Estimates, from a fitted model

Columns: ML-estimated transverse sound velocity [km/s]; ML-estimated room-temperature thermal conductivity [W/(m K)]; ML-estimated Debye temperature [K]; ML-estimated ΔH_f [eV/atom]; ML-estimated volume per atom [Å³ per atom]
Zr$_{0.99}$Ta$_{0.01}$ is 2.4 20 280 -0.06 23.3
Cu$_{2}$Ga$_{0.11}$Ge$_{0.89}$Se$_{3}$ (Imm2) is 2.0 1.6 240 -0.32 21.7
ZnBiSeO is 1.9 1.2 210 -0.9 19.41
SrCsSb (P6$_{3}$/mmc) is 1.5 0.79 140 -0.9 43.2
Dy0.04Y0.96MnO3 (P63cm) is 3.7 4.0 510 -3.0 12.50
SrPrCsSe$_{3}$ is 1.9 1.2 190 -2.1 33.8
Ba0.92Ni4Sb7.28Sn4.72 is 2.4 14 260 -0.31 23.4
Ba$_{2}$Mn$_{0.95}$Fe$_{0.05}$Ag$_{1.854}$Se$_{2}$O$_{2}$ is 2.2 1.2 210 -1.7 20.3
LuMg$_{0.97}$SbRh$_{0.03}$ is 2.3 12 250 -0.74 24.5
NaTl$_{2}$I$_{3}$ is 1.1 0.28 110 -0.9 37.8
Hg$_{3}$H$_{2}$Br$_{5}$ is 1.1 0.45 110 -0.43 26.6
Cs$_{0.1}$Li$_{0.9}$I is 1.5 0.72 170 -1.5 30.3
Be$_{3}$In$_{2}$ is 2.9 48 380 0.12 14.61
SrCr2Ge2 is 2.7 3.8 300 -0.35 20.0
Cu$_{0.64}$Tl$_{0.36}$GaTe$_{2}$ is 1.8 1.3 190 -0.37 28.3
InFeW is 2.5 10 300 0.10 16.10